P4/nmm LaOBr(001) on P4/nmm SrHBr(001)
functional: ML-r2SCAN+rVV10 with HSE06 band edges
valence band offset (LaOBr relative to SrHBr): -0.9 eV

cubic InSb (110)/cubic CsCl (110)
functional: ML-r2SCAN+rVV10 with HSE06 band edges
valence band offset (InSb relative to CsCl): 3.3 eV

Fm-3m RbCl(110) on Pnma Sb2S3(100)
functional: ML-r2SCAN+rVV10 with HSE06 band edges
valence band offset (RbCl relative to Sb2S3): -1.8 eV

monoclinic HgCdO2 (11-1)/cubic BaSnO3 (110)
functional: ML-r2SCAN+rVV10 with HSE06 band edges
valence band offset (HgCdO2 relative to BaSnO3): 0.9 eV

rhombohedral GeSb2Te4 (0001)/monoclinic Ga2O3 (100)
functional: ML-r2SCAN+rVV10 with HSE06 band edges
valence band offset (GeSb2Te4 relative to Ga2O3): 3.2 eV

trigonal MgCl2 (0001)/cubic Si (111), fit 2
functional: ML-r2SCAN+rVV10 with HSE06 band edges
valence band offset (MgCl2 relative to Si): -3.9 eV

orthorhombic Si2N2O (100)/rhombohedral ZnPdF6 (01-12)
functional: ML-r2SCAN+rVV10 with HSE06 band edges
valence band offset (Si2N2O relative to ZnPdF6): 1.8 eV

P-3m1 SrMg2Sb2(10-11) on P-3m1 SnSe2(0001)
functional: ML-r2SCAN+rVV10 with HSE06 band edges
valence band offset (SrMg2Sb2 relative to SnSe2): 1.1 eV